Estimated by a model fitted to DFT

Formula; Space group; System; Method; Remark; Result
indium phosphide; -; In-site Cd next to In-site Cu; estimated HSE06; shallow levels aren't counted; transition level above valence band (-1/-2) 0.53 eV
hexagonal La2O3; P-3m1; Mo on La's site next to N on O's site; estimated HSE06; shallow levels aren't counted; transition level above valence band (-3/-4) 5.22 eV
diamond cubic Si; Fd-3m; interstitial Mn next to interstitial N; ML-HSE06; shallow levels aren't counted; transition level above valence band (+1/0) 0.6 eV
4H-silicon carbide; -; C-site Na next to C-site Sb; ML-HSE06; shallow levels aren't counted; transition level above valence band (+2/+1) 0.98 eV
germanium; -; Te substitutional next to interstitial Na; ML-HSE06; shallow levels aren't counted; transition level above valence band (+3/+1) 0.41 eV
bixbyite indium oxide; -; In-site Cd next to O-site F; estimated HSE06; shallow levels aren't counted; transition level above valence band (+1/0) 0.4 eV
tetragonal SrTiO3; I4/mcm; Sc on Sr's site next to Ta on Sr's site; ML-HSE06; shallow levels aren't counted; transition level above valence band (+2/+1) 3.36 eV
quartz (silica); P3221, no. 154; O-site S next to interstitial F; ML-predicted HSE06; shallow levels aren't counted; transition level above valence band (0/-1) 3.44 eV
zinc-blende ZnS; -; interstitial Cr next to a Zn interstitial; ML-HSE06; shallow levels aren't counted; transition level above valence band (+3/+2) 1.01 eV
wurtzite ZnO; P63mc; Mo on Zn's site next to Na on Zn's site; estimated HSE06; shallow levels aren't counted; transition level above valence band (+2/+1) 1.28 eV
HZO; Pc, no. 7; Zr-site La next to interstitial Cr, an ordered alloy; estimated HSE06; shallow levels aren't counted; transition level above valence band (0/-1) 3.9 eV
2H-molybdenum disulfide; P63/mmc, no. 194; S-site F next to Mo-site Si; ML-estimated HSE06; shallow levels aren't counted; transition level above valence band (-1/-2) 1.42 eV
alpha-alumina; R-3c, no. 167; Al-site Be next to O-site C; surrogate HSE06; shallow levels aren't counted; transition level above valence band (+3/+2) 2.6 eV
cubic diamond (carbon); -; Bi substitutional next to a S substitutional; ML-estimated HSE06; shallow levels aren't counted; transition level above valence band (0/-1) 4.04 eV
h-boron nitride; P63/mmc, no. 194; B-site Mg next to N-site P; ML-HSE06; shallow levels aren't counted; transition level above valence band (0/-1) 3.14 eV
aluminum nitride; -; Al-site Be next to Al-site Sr; ML-estimated HSE06; shallow levels aren't counted; transition level above valence band (+2/+1) 0.01 eV
zinc-blende SiGe; -; Ge-site Sn next to a vacant Ge site, an ordered alloy; surrogate HSE06; shallow levels aren't counted; transition level above valence band (-1/-2) 0.72 eV
ZrSiO4; I41/amd; Ti on Zr's site next to interstitial C; ML-HSE06; shallow levels aren't counted; transition level above valence band (+1/0) 3.22 eV
rhombohedral lanthanum aluminate; -; Al-site Be next to a vacant O site; surrogate HSE06; shallow levels aren't counted; transition level above valence band (+1/0) 3.96 eV
monoclinic hafnium oxide; -; interstitial Fe next to interstitial K; ML-estimated HSE06; shallow levels aren't counted; transition level above valence band (+5/+4) 0.62 eV
2H-tungsten diselenide; P63/mmc, no. 194; W-site Sc next to interstitial O; ML-predicted HSE06; shallow levels aren't counted; transition level above valence band (+1/0) 0.18 eV
sinoite (disilicon dinitride oxide); -; nitrogen–oxygen divacancy; estimated HSE06; shallow levels aren't counted; transition level above valence band (-1/-2) 5.8 eV
alpha-SnO; P4/nmm; Cl on O's site next to Ga on O's site; ML-HSE06; shallow levels aren't counted; transition level above valence band (+2/0) 0.29 eV
gallium phosphide; -; Ga-site Li next to P-site N; estimated HSE06; shallow levels aren't counted; transition level above valence band (0/-1) 0.17 eV
IGZO; P2/m, no. 10; interstitial Cr next to interstitial N, an ordered alloy; ML-predicted HSE06; shallow levels aren't counted; transition level above valence band (+4/+3) 0.31 eV
β-gallium oxide; C2/m, no. 12; Ga-site La next to Ga-site Y; estimated HSE06; shallow levels aren't counted; transition level above valence band (+1/0) 0.58 eV
rutile titanium dioxide; -; O-site F next to O-site Si; surrogate HSE06; shallow levels aren't counted; transition level above valence band (0/-1) 3.1 eV
zinc-blende GaAs; F-43m; Nb on Ga's site next to interstitial F; ML-estimated HSE06; shallow levels aren't counted; transition level above valence band (+1/0) 0.73 eV
monoclinic ZrO2; P21/c; Ba on Zr's site next to interstitial Cu; ML-estimated HSE06; shallow levels aren't counted; transition level above valence band (-1/-3) 4.87 eV
C-type yttrium oxide; -; O-site C next to a vacant O site; estimated HSE06; shallow levels aren't counted; transition level above valence band (-1/-2) 5.01 eV
2H-tungsten disulfide; -; W-site Ca next to W-site Na; ML-HSE06; shallow levels aren't counted; transition level above valence band (0/-1) 0.22 eV
gallium nitride; -; Ga-site Lu next to Ga-site Ta; estimated HSE06; shallow levels aren't counted; transition level above valence band (+1/0) 2.94 eV